A fitted model's guesses (not simulated directly).

When SnCuTi(1 0 0) (space group #38) is calculated with an ML model of the study of adsorption in HSE06 (starting from r2SCAN's structures), the HSE06 ΔE_ads(H) is -0.56 eV.
We ran ML-RPBE on IrSrBa(3 3 1) (space group #216) and found that its RPBE-calculated sulfur adsorption energy ΔE_S* is -2.72 eV.
We ran an ML model of the study of adsorption in HSE06+D4 (starting from r2SCAN's structures) on InZn2AgTe4(0 0 1) (space group #121) and found that its ΔE_ads of H (HSE06-D4) is 1.27 eV.
We ran an ML model of the study of adsorption in HSE06+D4 (starting from r2SCAN's structures) on ZnBe3MgGe2N6(1 0 0) (space group #4) and found that its ΔE_ads of H (HSE06-D4) is -0.82 eV.
When PtPd2Al3TiBa2(1 0 0) (space group #5) is calculated with an ML model of the study of adsorption in HSE06 (starting from r2SCAN's structures), the HSE06 ΔE_ads(O) is -2.42 eV.
When Co2ThSi2(1 0 1) (space group #139) is calculated with ML-r2SCAN, the E_ads(H) from r2SCAN is -0.62 eV.
We ran ML-RPBE on GeSn2Se6(1 1 -1) (space group #15) and found that its RPBE-calculated hydrogen adsorption energy ΔE_H* is 0.28 eV.
When Sn2CuHo(0001) (space group #191) is calculated with ML-RPBE, the RPBE-calculated hydrogen adsorption energy ΔE_H* is -0.21 eV.
When hafnium germanate(0 0 1) (space group #15) is calculated with an ML model of the study of adsorption in HSE06+D4 (starting from r2SCAN's structures), the ΔE_ads of H (HSE06-D4) is 0.55 eV.
We ran ML-RPBE on GaNi4Sc(1 1 0) (space group #229) and found that its RPBE-calculated nitrogen adsorption energy ΔE_N* is -0.81 eV.
When MnNi2Ge(1 1 0) (space group #225) is calculated with ML-RPBE, the RPBE-calculated carbon adsorption energy ΔE_C* is 2.07 eV.
When the (010) surface of Sr4HfIr2O10 (space group Cmcm) is calculated with an ML model of the study of adsorption in HSE06 (starting from r2SCAN's structures), the ΔE_ads(CO) at the HSE06 level is -0.90 eV.